| Compound | Symmetry | Theory | Remark | Result |
|---|---|---|---|---|
| cubic KTaO₃(110)/cubic HfO₂(110) heterojunction | - | ML-r²SCAN+rVV10 with HSE06 band edges | - | valence band offset ΔEv (positive if lower in HfO₂) -0.67 eV |
| Pb₂Al₃O₆ | P2/m | ML-r2SCAN | - | elastic shear modulus 38.4 GPa |
| I41/amd Sn(110) on Pmmn CrSBr(001) | - | ML-r²SCAN+rVV10 with HSE06 band edges | this method failed a lab check | Ec − EF at the interface 0.29 eV |
| YGa6 on Si(111) | - | ML-r2SCAN | - | specific interface energy γi 0.36 J/m^2 |